Estimates for ideal, clean interfaces

Crystal & Method & Remark & Work of separation [J/m^2] \\
\hline
I-42d AgGaTe2(110) on P42/mnm ZnF2(101) & estimated r²SCAN+rVV10 & - & 0.4 \\
SrMg$_2$Sb$_2$(0001)/BeO(0001)B interface & estimated r²SCAN+rVV10 & - & 1.1 \\
R-3m PtTe(0001) on Ibam Ba2ZnSb2(110) & estimated r²SCAN+rVV10 & this method failed a lab check: work of separation & 0.6 \\
Fd-3m ScNi2(100) on I4/mcm W5Si3(100) & estimated r²SCAN+rVV10 & - & 4.2 \\